Estimates for ideal, clean interfaces

compound  functional  remark  work of separation [J/m²]
TaRu(101) (P4/mmm) deposited on WTe2(001) (Pmn21)  estimated r2SCAN+rVV10  -  1.54
Mo(100) (Im-3m) deposited on Ta(110) (Im-3m)  estimated r2SCAN+rVV10  -  4.86
BaAg5(0001) (P6/mmm) deposited on BeTe(110) (F-43m)  estimated r2SCAN+rVV10  this method failed a lab check: work of separation  0.77
TaN(11-20) (P-6m2) deposited on YSe(100) (Fm-3m)  estimated r2SCAN+rVV10  -  1.94
TaC(100) (Fm-3m) deposited on CuAu(101) (P4/mmm)  estimated r2SCAN+rVV10  -  2.1
TiSe(10-10) (P63/mmc) deposited on Zr9S2(001) (I41/amd)  estimated r2SCAN+rVV10  -  2.42
Cu(111)/MoB(110) (α-MoB structure) stack  estimated r2SCAN+rVV10  this method has passed no lab check, and failed one on pairs that react  3.48
I4/mmm ZrAl3(001) on Fd-3m Ti2C(100)  estimated r2SCAN+rVV10  -  2.68